# Estimates from a network trained on simulations for known or invented materials (not first-principles results)

| crystal | symmetry | system | method | remark | result |
|---|---|---|---|---|---|
| Li2Hf7Sc2SiN9 | Cm | - | ML-DFT-r2SCAN | - | formation energy -1.70 eV per atom |
| Ta2Se | P-3m1 | - | ML-DFT-PBEsol | - | shear modulus 44.4 GPa |
| orthorhombic Th5RuCu3 | Amm2, orthorhombic | - | ML-r²SCAN+rVV10 | - | formation energy -0.16 eV per atom |
| CsS(101) (Immm) covered by LiI(110) (Fm-3m), fit 2 | - | - | ML-r²SCAN+rVV10 with HSE06 band edges | - | valence offset (film less substrate) -1.45 eV |
| Se11H16Cl3N3OV | P21 | - | ML-r²SCAN+rVV10 | - | hole mass 13.2 m_e |
| hexagonal Co9Sn7Al2 | P6/mmm, hexagonal | - | ML-DFT-r2SCAN | - | plasma energy in r2SCAN 2.80 eV |
| GaN | P63mc | Li on Ga's site | ML-DFT-HSE06 | further charges may be stable | transition level above valence band (0/-1) 0.61 eV |
| amorphous Ta0.54Al0.29La0.17O2.04 | - | - | an ML model of a learned potential | - | density 6.09 g/cm³ |